Within ML-DFT-r2SCAN, Ca₂Zr₂GaB₃O₁₂ (R3, no. 146) is found to have a static dielectric constant ε0 of 13.7.

The (221) surface of Ta3GeH (Pm-3m) was studied in ML-DFT-r2SCAN, where its surface energy γ equals 1.72 J/m^2.